Values estimated by a neural network for real and hypothetical materials (not calculations).

We ran ML-r2SCAN+rVV10 on C8H4CuMg4NiS4 (space group No. 131) and found that its free-carrier plasma frequency is 1.5 eV.

When a La-for-Sr substitution in SrSe (strontium selenide) (space group No. 225) (in the growth regime where the defect forms most readily) is calculated with ML-r2SCAN+rVV10 with HSE06 band edges (remark: further charges may be stable), the formation energy with the Fermi level at midgap is -0.9 eV.